ML estimates for possibly hypothetical materials:

Crystal  Method  Remark  Result
amorphous Si$_{24.9}$Al$_{13.4}$O$_{45}$N$_{16.6}$  ML-HSE06  a learned potential made the glass  predicted bandgap with tail states 4.71 eV
amorphous Si52Y36Al9Ti3 oxide  ML-HSE06  a learned potential made the glass  predicted bandgap with tail states 5.10 eV
amorphous SiTeSe (atomic ratio Si:Te:Se = 23:18:59)  ML-HSE06  a learned potential made the glass  predicted band gap excluding tail states 2.23 eV
amorphous Ga$_{35.7}$Sr$_{5.3}$O$_{58.9}$  ML-r²SCAN  a learned potential made the glass  predicted bandgap with tail states 3.23 eV
amorphous Ta64Al29Sc7 oxide  ML-HSE06  a learned potential made the glass  predicted bandgap with tail states 4.77 eV
amorphous GaGeTe (atomic ratio Ga:Ge:Te = 6:6:88)  ML-HSE06  a learned potential made the glass  predicted band gap excluding tail states 1.17 eV
amorphous La55Si39Ti6 oxide  ML-r²SCAN  a learned potential made the glass  predicted bandgap with tail states 3.98 eV
amorphous Mg$_{46.3}$Y$_{3}$O$_{50.7}$  ML-HSE06  a learned potential made the glass  predicted bandgap with tail states 4.31 eV
amorphous SiSbTeS (atomic ratio Si:Sb:Te:S = 21:8:11:60)  ML-HSE06  a learned potential made the glass  predicted band gap excluding tail states 2.62 eV
amorphous La$_{16.7}$Si$_{10.4}$Al$_{7.8}$Ta$_{2.2}$O$_{63}$  ML-HSE06  a learned potential made the glass  predicted bandgap with tail states 5.53 eV
amorphous GeSiTeSe (atomic ratio Ge:Si:Te:Se = 37:10:27:26)  ML-HSE06  a learned potential made the glass  predicted band gap excluding tail states 1.61 eV
amorphous GaAsSeS (atomic ratio Ga:As:Se:S = 21:40:29:10)  ML-r2SCAN+D3  a learned potential made the glass  predicted band gap excluding tail states 1.59 eV
amorphous As61Al36La3 oxynitride with 17% N  ML-r²SCAN  a learned potential made the glass  predicted bandgap with tail states 2.89 eV
amorphous GeSiAsSe (atomic ratio Ge:Si:As:Se = 45:14:11:30)  ML-HSE06  a learned potential made the glass  predicted band gap excluding tail states 1.66 eV
amorphous UGeSiS (atomic ratio U:Ge:Si:S = 34:23:18:25)  ML-r2SCAN+D3  a learned potential made the glass  predicted band gap excluding tail states 2.03 eV
amorphous Sb69La31 oxynitride with 30% N  ML-r²SCAN  a learned potential made the glass  predicted bandgap with tail states 2.26 eV
amorphous GaSiTe (atomic ratio Ga:Si:Te = 56:26:18)  ML-r2SCAN+D3  a learned potential made the glass  predicted band gap excluding tail states 1.46 eV
amorphous Si$_{19.8}$Al$_{12.3}$Sc$_{4}$O$_{64}$  ML-r²SCAN  a learned potential made the glass  predicted bandgap with tail states 4.34 eV
amorphous Si$_{24.6}$Mg$_{9.9}$Y$_{5.2}$O$_{47}$N$_{13.3}$  ML-r²SCAN  a learned potential made the glass  predicted bandgap with tail states 3.66 eV
amorphous GeSeS (atomic ratio Ge:Se:S = 12:41:47)  ML-HSE06  a learned potential made the glass  predicted band gap excluding tail states 2.70 eV
amorphous Sc$_{19.2}$La$_{11.1}$Si$_{4.2}$Ti$_{3.8}$O$_{61.6}$  ML-HSE06  a learned potential made the glass  predicted bandgap with tail states 4.86 eV
amorphous GeSiSe (atomic ratio Ge:Si:Se = 13:24:63)  ML-r2SCAN+D3  a learned potential made the glass  predicted band gap excluding tail states 2.08 eV
amorphous SiTe (atomic ratio Si:Te = 21:79)  ML-r2SCAN+D3  a learned potential made the glass  predicted band gap excluding tail states 1.15 eV
amorphous Si$_{31.1}$La$_{7.3}$O$_{38.2}$N$_{23.4}$  ML-r²SCAN  a learned potential made the glass  predicted bandgap with tail states 3.29 eV